At the ML-r2SCAN level, GaSn2TaO8 (space group I-42m) (remark: without LO-TO splitting) shows a highest zone-center phonon of 796 cm⁻¹.
At the ML-r²SCAN+rVV10 level, a η′-Cu6Sn5(110)/cubic CdS(110) junction (remark: this method failed a lab check) shows a work of separation of 0.96 J/m².
According to ML-r2SCAN, Bi3FeO7 (space group P21) has a static dielectric constant of 30.5.
According to ML-r²SCAN on a learned potential's paths, Mn_{i} migration in Mn5Al3 (space group Cmmm) (path: the easiest) has a migration barrier of 0.51 eV.
According to ML-r2SCAN, the point defect V_{O}⁰ in Tb2Si2O7 (space group P41212) (under oxygen-rich conditions) has a formation energy of 6.01 eV.
According to ML-r²SCAN+rVV10, amorphous Si71Sc29 oxide (remark: a learned potential made the glass) has a formation energy of -3.16 eV/atom.
According to ML-RPBE, a PdCuAu3(111) slab (space group Cm) has an adsorption energy of CH3 by RPBE of 1.10 eV.
At the ML-r2SCAN level, Ta2TeS3 (space group P21/m) shows a shear modulus of 20.9 GPa.
At the ML-HSE06 level, the point defect Si_{P} in Zn2TeP4O14 (space group C2/c) (remark: further charges may be stable) shows a transition level above valence band (0/-1) of 0.95 eV.
According to ML-r²SCAN+rVV10, a cubic Ni3Ge(100)/zircon-type NbBO4(110) junction (remark: this method failed a lab check) has a work of separation of 1.90 J/m².
At the ML-r2SCAN level, Rb4ZnSi9O21 (space group P4/nbm) (remark: without LO-TO splitting) shows a highest zone-center phonon of 1219 cm⁻¹.
According to ML-r2SCAN, the (10-14) surface of Sb4Te3Pb6Se6O3 (space group R-3m) has an ionization energy of 4.57 eV.